Approximate values: calculated results with some random noise added.

Q: What is the approximate r2SCAN+rVV10 with HSE06 band edges ΔE_v (MgMoN2 relative to PbZrO3) for the hexagonal MgMoN2(10-12)/orthorhombic PbZrO3(001) heterojunction? A: 2.23 eV.
The value we adopt for the approximate r2SCAN ε(+/-) − E_v of the H-O pair (H(i)–O(i)) in 4H-silicon carbide is about 1.87 eV.
Going by approximate r2SCAN with HSE06 band edges, the Schottky barrier height for holes for the interface between PtTe and 4H-SiC(0001) (remark: this method failed its lab check) should be about 2.3 eV.
The short answer is that the approximate r2SCAN (VASP, unrelaxed, k points: 4) E_seg relative to the bulk for P substituting for Si in plane 5 (site 4, 4 Si neighbors) at the a-Ti0.50Si0.50/Si interface, sample 14 is -0.14 eV.
The approximate r2SCAN data give the ε(+/0) − E_v for a vacancy of O next to a vacancy of O in cubic Y2O3 (Ia-3) as about 3.99 eV.
The approximate HSE06 prediction for the E_bind (energy cost of separating the pair) for Fermi level in the middle of the gap of the Na-vacancy pair (Na(Sr)–V(Sr)) in antiferrodistortive strontium titanate (remark: sensitive to the host's soft mode; the perfect host can distort, which the reference lacks) is about -0.3 eV.
For Pd migration by the vacancy mechanism in Ta (Im-3m, bcc, on Ta's site, paired with a vacancy of Ta), the approximate r2SCAN energy barrier for three-dimensional migration is 1.4 eV.
For the interface between TaIr3 and SiGe(001) (remark: this method failed its lab check), approximate r2SCAN with HSE06 band edges gives the Schottky barrier height for holes as 0.31 eV.
Result for the Sr-Ta pair (Sr(Hf)–Ta(Hf)) in ordered Hf0.5Zr0.5O2 (Pc, alloy in an ordered configuration) (remark: the host may rearrange around Sr_Hf–Ta_Hf(+2); the host may rearrange around Sr_Hf(+2)), approximate HSE06 level, E_bind (energy cost of separating the pair) for Fermi level at the host's own trapped hole's level: 0.13 eV.
The approximate HSE06 result for the E(impurity at interface) − E(impurity in bulk Si) of substitutional Se on Ge or Si sites at the Ge/Si(001) interface (1.69·10¹⁴ at./cm²) is about 0.04 eV.
The approximate HSE06 result for the E_bind (energy cost of separating the pair) for Y(Hf)^- + Cu(i)^3+ ⇌ (Y(Hf)–Cu(i))^2+ of the Y-Cu pair (Y(Hf)–Cu(i)) in monoclinic hafnium oxide is 0.87 eV.
For the Mg-H pair (Mg(Si)–H(i)) in 4H-silicon carbide, the approximate HSE06 E_bind (energy cost of separating the pair) for neutral pair from neutral constituents is 3.15 eV.
Applied to Cu diffusing interstitially in Ge (germanium) (q=+1) (remark: The lowest form's or the saddle's largest moves, in the smaller cell and then in HSE06, add up to over 0.8 Å, so HSE06's value is less sure), approximate r2SCAN gives the energy barrier for three-dimensional migration as 0.05 eV.
Approximate HSE06 puts the E_bind (energy cost of separating the pair) for neutral pair from neutral constituents for the S-vacancy pair (S(O)–V(Hf)) in monoclinic hafnium oxide (P2_1/c) (remark: S_O–v_Hf(0) can rearrange into a lower defect; S_O–v_Hf can rearrange into a lower defect; the host may rearrange around v_Hf(0)) at 7.34 eV.
For crystalline MoRu on a HfO2 substrate, with 7 interfacial O atoms per nm² (remark: a learned potential made the glass; doubtful), the Schottky barrier height for holes expected from approximate r2SCAN with HSE06 band edges is about 3.3 eV.
For N diffusing interstitially in GaSb (gallium antimonide) (q=0, unpaired electrons: 1) (remark: The search reached its limit of time before it had tried every likely hop, so a lower path is likelier than usual; The final single points moved r2SCAN's barrier by +0.23 eV, so it depends on the k-points, or on which electronic state a run finds), we find the approximate r2SCAN energy barrier for three-dimensional migration to be about 0.3 eV.
In the case of the O-vacancy pair (O(P)–V(In)) in InP (indium phosphide) (remark: O_P–v_In can rearrange into a lower defect), the ε(-/2-) − E_v from approximate r2SCAN is -0.27 eV.
The predicted Schottky barrier height for holes for PdRu on a HfSiO4 substrate (remark: a learned potential made the glass; doubtful), using approximate r2SCAN with HSE06 band edges, is about 4.2 eV.
